Rough figures, taken from calculations and perturbed at random

HfO2 (Pca21), nearest-neighbor pair of a La atom occupying a Hf site and C substituting for O by approximate HSE06 => stabilization energy of the pair in C_O(0) + La_Hf(-1) → C_O–La_Hf(-1) 0.67 eV
4H-SiC, nearest-neighbor pair of interstitial nitrogen and phosphorus on the silicon site by approximate HSE06 (remark: N_i can rearrange into a lower defect) => binding energy in the neutral charge state 1.7 eV
silicon, vacancy on the Si site beside Zn replacing a Si atom by approximate HSE06 => binding energy associated with Zn_Si(-1) + v_Si(0) → Zn_Si–v_Si(-1) 2.04 eV
wurtzite GaN (P63mc), Li on Ga's site next to interstitial Be by approximate HSE06 (remark: Li_Ga–Be_i(0) can rearrange into a lower defect; Li_Ga–Be_i(0) is lower with its parts further apart; Li_Ga–Be_i can rearrange into a lower defect) => charge-conserving binding energy for Li_Ga(-2) + Be_i(+2) → Li_Ga–Be_i(0) 3.62 eV
Al2O3 (C2/m), La migration by the vacancy mechanism, θ-phase, on Al's site, paired with a vacancy of Al, charge -3 by approximate r2SCAN (remark: The r2SCAN search in the smaller supercell gave a path whose top lies 0.3 eV above this path's highest saddle in that same cell) => kinetic barrier to long-range diffusion (along [0 1 0]) 3.03 eV
beta-Ga2O3, complex of the O_i defect and Al on the Ga sublattice at nearest-neighbour separation by approximate HSE06 (remark: the host may rearrange around Al_Ga–O_i(+2)) => binding energy (positive if they attract) (Al_Ga(0) + O_i(+1) + h⁺ → Al_Ga–O_i(+2)) 0.4 eV